Learned estimates of DFT results for known or invented materials:

| Formula | Symmetry | System | Theory | Remark | Result |
|---|---|---|---|---|---|
| TaSi<sub>2</sub>(0001) (P6<sub>4</sub>22) with a Pr<sub>2</sub>O<sub>2</sub>S(01-11) (P-3m1) overlayer | - | - | ML-r2SCAN+rVV10 | this method failed a lab check | work of separation (WoS) 1.49 J/m2 |
| K2BiNbO6 | I212121 | - | ML-r2SCAN and HSE06 | - | static k value 29.5 |
| Sc3RuC4 on Si(111), with segregated La | - | - | ML-r2SCAN with HSE06 band edges | this method failed a lab check | φ<sub>Bn</sub> 0.33 eV |
| interface of ZnS<sub>0.25</sub>Se<sub>0.625</sub>Te<sub>0.125</sub> with Si<sub>0.96875</sub>Ge<sub>0.03125</sub>, strained to Si<sub>0.25</sub>Ge<sub>0.75</sub> (001) | - | - | ML-HSE06 + SOC | this method failed a lab check | valence band discontinuity ΔE<sub>v</sub> (positive if higher in ZnS<sub>0.25</sub>Se<sub>0.625</sub>Te<sub>0.125</sub>) -0.61 eV |
| amorphous As30Sb16S54 | - | - | an ML model of a learned potential | - | mass density 3.51 g/cc |
| Zn<sub>2</sub>TaN<sub>3</sub> (zinc tantalum nitride) | Cmc2<sub>1</sub> | substitutional W on the Ta site (W<sub>Ta</sub>) | ML-hybrid DFT (HSE06) | further charges may be stable | (0/+1) thermodynamic transition level above the valence band edge 2.76 eV |
| Co2(O2)F4 | C2/m | - | ML-r2SCAN+rVV10 | - | estimated band gap 0.65 eV |
| Sr2Ir6B | Fm-3m | - | ML-r2SCAN+rVV10 | - | estimated band gap 0.00 eV |
| SmCoSe<sub>2</sub>O<sub>6</sub>Cl | P-1 | (001)-oriented surface | ML-DFT (r2SCAN) | 4f levels left out | IP 6.16 eV |
| HoNbO<sub>4</sub> (holmium niobium oxide) | C2/m | Ho vacancy hopping, ion charge: 3, path: the easiest | ML-HSE06 on a learned potential's paths | - | E<sub>mig</sub> 2.15 eV |
| PtTe contact to 1L PdSe<sub>2</sub> | - | - | ML-r2SCAN+rVV10 with HSE06 band edges | this method failed a lab check | φ<sub>Bn</sub> 1.10 eV |
| Ba-Ag-Mn compound Ba<sub>2</sub>AgMn | Amm2 | - | ML-DFT (r2SCAN) | - | estimated band gap 0.00 eV |
| ZnAs<sub>2</sub> (zinc arsenide) | C222<sub>1</sub> | (010)-oriented surface, from the bulk band edges | ML-r2SCAN+rVV10 | - | IP 4.99 eV |
| V3Ge2Si4 | C222 | - | ML-DFT (r2SCAN) | - | bulk modulus 172 GPa |
| Si dissolved in Co (hcp) at 450 K | - | - | ML-DFT (r2SCAN) | - | Gibbs free energy of grain boundary segregation -0.27 eV |
| Cu<sub>2</sub>SrGeS<sub>4</sub> | P3<sub>2</sub>21 | missing Cu atom (V<sub>Cu</sub>), under the most favorable growth conditions for the defect | ML-r2SCAN with HSE06 band edges | further charges may be stable | defect formation enthalpy with the Fermi energy at midgap -0.09 eV |
| a-Mg<sub>0.45</sub>Al<sub>0.45</sub>Si<sub>0.1</sub>O<sub>1.325</sub> | - | - | ML-DFT (r2SCAN) | a learned potential made the glass | E<sub>form</sub> -2.99 eV per atom |
| La-Y-Sc-Ga compound LaYSc<sub>8</sub>Ga<sub>2</sub> | Cmcm | - | ML-DFT (r2SCAN) | - | shear modulus G 33.3 GPa |
| InZn<sub>2</sub>MgNaS<sub>5</sub> | Amm2 | - | ML-hybrid DFT (HSE06) | - | high-frequency dielectric constant ε<sub>∞</sub> 4.55 |
| amorphous hafnium aluminum oxynitride (Al/(Hf+Al) = 0.12, N/(N+O) = 0.27) | - | - | ML-DFT (r2SCAN) | a learned potential made the glass | static k value 21.2 |
| a-W<sub>0.28</sub>Ge<sub>0.19</sub>Se<sub>0.53</sub> | - | - | ML-DFT (r2SCAN) | a learned potential made the glass | static k value 13.7 |
| Rb<sub>16</sub>W<sub>7</sub>O<sub>29</sub> (rubidium tungsten oxide) | P1 | - | ML-hybrid DFT (HSE06) | - | estimated band gap 3.88 eV |
| Sr(0001) (P6<sub>3</sub>/mmc)/MgMoN<sub>2</sub>(0001) (P6<sub>3</sub>/mmc) | - | - | ML-r2SCAN+rVV10 with HSE06 band edges | this method failed a lab check | φ<sub>Bn</sub> 1.26 eV |
| Mn<sub>3</sub>PuK<sub>2</sub>I<sub>5</sub>Br<sub>7</sub> | P3 | - | ML-r2SCAN+rVV10 | - | m<sub>e</sub>* 20.0 m_0 |
| Ca<sub>5</sub>Pd<sub>3</sub>O<sub>11</sub> (calcium palladium oxide) | P-1 | substitutional F on the O site (F<sub>O</sub>), under the most favorable growth conditions for the defect | ML-r2SCAN with HSE06 band edges | further charges may be stable | defect formation enthalpy with the Fermi energy at midgap 1.06 eV |
| MoS<sub>7</sub>F<sub>48</sub> | Im-3m | - | ML-DFT (r2SCAN) | - | ΔE<sub>f</sub> -1.97 eV per atom |
| Y2NbIn | Fm-3m | (110) surface | an ML model of the study of adsorption in HSE06+D4 (starting from r2SCAN's structures) | - | adsorption energy E<sub>ads</sub> of CH<sub>3</sub> calculated using HSE06 with the D4 dispersion correction -0.37 eV |
| amorphous tantalum silicon oxynitride (Si/(Ta+Si) = 0.36, N/(N+O) = 0.05) | - | - | ML-DFT (r2SCAN) | a learned potential made the glass | estimated bandgap with tail states 3.35 eV |
| a-Ga<sub>0.58</sub>In<sub>0.07</sub>As<sub>0.14</sub>Te<sub>0.21</sub> | - | - | ML-r2SCAN with HSE06's shift | a learned potential made the glass; this method failed a lab check | estimated Tauc bandgap E<sub>g</sub> 0.65 eV |
| interface of PbTiO<sub>3</sub> with LaAl<sub>0.5</sub>Sc<sub>0.5</sub>O<sub>3</sub>, strained to GdScO<sub>3</sub> (001) | - | - | an ML model of a dielectric-dependent hybrid + SOC | this method failed a lab check | valence band discontinuity ΔE<sub>v</sub> (positive if higher in PbTiO<sub>3</sub>) 1.18 eV |
| Tl<sub>2</sub>Mn<sub>3</sub>F<sub>8</sub> (thallium manganese fluoride) | R-3m | F vacancy hopping, ion charge: -1, path: the easiest | ML-HSE06 on a learned potential's paths | - | E<sub>mig</sub> 0.18 eV |
| BeSeO<sub>3</sub> | Pnma | - | ML-DFT (r2SCAN) | - | m<sub>e</sub>* 1.33 m_0 |